These calculated values have been blurred a little, so none is exact

Crystal & Case & Theory & Binding energy (positive if they attract) (O_i(-2) + O_i(0) → O_i–O_i(-2)) [eV] \\
\hline
4H-SiC & interstitial O next to interstitial O & approximate HSE06 & 1.49 \\